Surrogate-model predictions

TaN(10-11) (P-6m2)/hexagonal Zr(10-10) / ML-predicted r2SCAN+rVV10 / W_sep 4.1 J m⁻²
hexagonal Cd(0001)/tetragonal Cu₂CdGeSe₄(103) / ML-predicted r2SCAN+rVV10 (remark: this method failed a lab check: work of separation) / W_sep 0.65 J m⁻²
CaCu5-type YCo₅(10-10)/rhombohedral Ba₃As₂O₈(0001) / ML-predicted r2SCAN+rVV10 (remark: this method failed a lab check: work of separation) / W_sep 0.96 J m⁻²
cubic NaCl(110)/cubic RbBr(110) / ML-predicted r2SCAN+rVV10 / W_sep 0.36 J m⁻²
orthorhombic PtGe(001)/orthorhombic PdF₄(110) / ML-predicted r2SCAN+rVV10 (remark: this method failed a lab check: work of separation) / W_sep 2.79 J m⁻²
cubic Fe(100)/half-Heusler YNiSb(110) / ML-predicted r2SCAN+rVV10 (remark: this method failed a lab check: work of separation) / W_sep 2.6 J m⁻²
P4/mmm FePt(001) on Pnnm CrB4(100) / ML-predicted r2SCAN+rVV10 / W_sep 6.54 J m⁻²
Pnma Co2Si(100) on Pnma Ni2Si(100) / ML-predicted r2SCAN+rVV10 / W_sep 5.92 J m⁻²
orthorhombic Ni₃B(010)/hexagonal Li₃P(10-10) / ML-predicted r2SCAN+rVV10 (remark: this method failed a lab check: work of separation) / W_sep 2.08 J m⁻²
CuAl2-type Ni₂B(112)–Pt(111) interface / ML-predicted r2SCAN+rVV10 (remark: this method has passed no lab check, and failed one on pairs that react) / W_sep 4.08 J m⁻²
Pm-3m ZrRh3(110) on P-4m2 Si3Ge(110) [diamond structure (100)] / ML-predicted r2SCAN+rVV10 (remark: this method failed a lab check: work of separation) / W_sep 4.36 J m⁻²
hexagonal NiSb(10-10)/monoclinic In₂Ge₂O₇(010) / ML-predicted r2SCAN+rVV10 (remark: this method failed a lab check: work of separation) / W_sep 0.84 J m⁻²
orthorhombic Sr₃P₄(010)/orthorhombic FeP₂(101) / ML-predicted r2SCAN+rVV10 / W_sep 1.29 J m⁻²
ζ-Fe2N-type W₂C(111)–Ir(111) interface / ML-predicted r2SCAN+rVV10 (remark: this method has passed no lab check, and failed one on pairs that react) / W_sep 4.4 J m⁻²
FeB-type ZrGe(110)/cubic GaAs(100) / ML-predicted r2SCAN+rVV10 (remark: this method failed a lab check: work of separation) / W_sep 1.61 J m⁻²
L12 ThRh₃(100)/γ′-Cu₃Al(001) / ML-predicted r2SCAN+rVV10 / W_sep 4.09 J m⁻²
ZrO₂(001) (tetragonal zirconia type)–Al(001) interface / ML-predicted r2SCAN+rVV10 (remark: this method failed a lab check: a work of adhesion's change between two substrates) / W_sep 1.24 J m⁻²
hexagonal BN(0001)/tetragonal ThOTe(001) / ML-predicted r2SCAN+rVV10 / W_sep 0.34 J m⁻²
fcc Co(110)/tetragonal Ta₂Ni(110) / ML-predicted r2SCAN+rVV10 / W_sep 5.24 J m⁻²
perovskite Ti₃AlC(111)/TaN(10-11) (P-6m2) / ML-predicted r2SCAN+rVV10 / W_sep 4.26 J m⁻²
anti-ThCr2Si2-type Gd₂BiO₂(001)/c-BN(100) / ML-predicted r2SCAN+rVV10 (remark: this method failed a lab check: work of separation) / W_sep 3.14 J m⁻²
tetragonal TeO₂(100)/monoclinic LuNbO₄(110) / ML-predicted r2SCAN+rVV10 / W_sep 0.76 J m⁻²
cubic TbHg(110)/tetragonal Cu₂HgSiTe₄(110) / ML-predicted r2SCAN+rVV10 (remark: this method failed a lab check: work of separation) / W_sep 1.77 J m⁻²
orthorhombic AuSn₄(001)/cubic PtAl(100) / ML-predicted r2SCAN+rVV10 / W_sep 1.58 J m⁻²